Approximate values from a learned model for real and hypothetical materials (not simulated directly):

Calculations on orthorhombic ordered Sn0.25Ge0.75 [Pnma] with ML-r2SCAN yield a resistivity ρ at 300 K of 40 uOhm cm.

Calculations on SiScOxNy glass (Si:Sc = 91:9, O:N = 77:23) with ML-r2SCAN (remark: a learned potential made the glass) yield a formation energy per atom of -2.5 eV atom⁻¹.

Calculations on As0.39Se0.29S0.32 glass with ML-r²SCAN+D3 (remark: a learned potential made the glass) yield an estimated E_g (without band tails) of 1.9 eV.

Calculations on monoclinic La1 Mn1 Te2 Y1 [C2/m] with ML-r2SCAN (remark: without LO-TO splitting) yield a highest-frequency Γ mode without LO–TO splitting of 198 1/cm.

Calculations on triclinic CH5MnTe4P [P-1] with ML-r²SCAN+rVV10 and HSE06 yield a low-frequency dielectric constant of 10.

With ML-r²SCANh, we obtain for H2O [I41/amd] a low-frequency dielectric constant of 4.3.

With ML-r2SCAN, we obtain for a neutral Sc vacancy in ScPtGa2 [Cmcm] (Sc-rich) a defect formation energy of 3.2 eV.

With ML-r²SCAN+rVV10 with HSE06 band edges, we obtain for monolayer BiOBr on Ti2CCl2 (remark: this method failed a lab check) an n-type SBH of -0.1 eV.

Calculations on K14PoSb3As3Pd6 [P2/c] with ML-r²SCAN+rVV10 yield an electron band mass of 0.7 m₀.

Calculations on the (102) tetragonal As4 Mg1 Sc2 Si1 surface [I-42m] with ML-r²SCAN+rVV10 yield an E_vac − E_VBM of 5.0 eV.

With ML-r2SCAN, we obtain for a neutral Sc vacancy in LaScPt2Sn2 [P-3m1] (Sc-rich) a defect formation energy of 3.3 eV.

Calculations on the junction between GaAs and Mg0.3125Zn0.6875Se on a (001) GaAs substrate with ML-HSE06 with spin–orbit coupling (remark: this method failed a lab check) yield a valence band lineup (first layer measured from the second layer) of 1.2 eV.

With ML-r2SCAN, we obtain for trigonal Cu1 Ga4 Ni2 Ru1 [P-3m1] an estimated band-gap energy of 0.0 eV.

With ML-r2SCAN, we obtain for the (103) surface of Zr2FeZn3 [P4/mmm] a surface energy of 1.7 J m⁻².

With ML-r²SCAN with HSE06 band edges, we obtain for HfRu/GaP(001) (remark: this method failed a lab check) an n-type SBH of 1.0 eV.

Calculations on Ca2SbF [P21/c] with ML-r²SCAN+rVV10 yield a shear modulus μ of 25 GPa.